Task: estimate the ML-r2SCAN meta-GGA result for crystalline PtTiN2 on amorphous ZrO2 with 7 O/nm² between them (remark: a learned potential made the glass).
Answer: work per unit area to separate the interface without relaxation 3.93 J m-2

Task: estimate the ML-r2SCAN meta-GGA result for a-SiO2 with a Sr3Co metal gate (remark: a learned potential made the glass).
Answer: work per unit area to separate the interface without relaxation 2.66 J m-2

Task: estimate the ML-r2SCAN meta-GGA result for a-HfO2 with an Y3Zr metal gate, with 4.5 interfacial O atoms per nm² (remark: a learned potential made the glass).
Answer: work per unit area to separate the interface without relaxation 3.89 J m-2

Task: estimate the ML-r2SCAN meta-GGA result for a-ZrO2 with an In3Pt metal gate (remark: a learned potential made the glass).
Answer: work per unit area to separate the interface without relaxation 0.53 J m-2

Q: What does ML-r2SCAN meta-GGA give for a-Al2O3 with a BaIr3 metal gate (remark: a learned potential made the glass)?
A: The work per unit area to separate the interface without relaxation is 1.40 J m-2.

Task: estimate the ML-r2SCAN meta-GGA result for Cu3Hf on amorphous Al2O3 (remark: a learned potential made the glass).
Answer: work per unit area to separate the interface without relaxation 1.75 J m-2

Q: What does ML-r2SCAN meta-GGA give for a-HfO2 with a Ti3Ta metal gate, with 4.5 interfacial O atoms per nm² (remark: a learned potential made the glass)?
A: The work per unit area to separate the interface without relaxation is 3.75 J m-2.

Q: What does ML-r2SCAN meta-GGA give for TlSr on amorphous HfO2 (remark: a learned potential made the glass)?
A: The work per unit area to separate the interface without relaxation is 2.11 J m-2.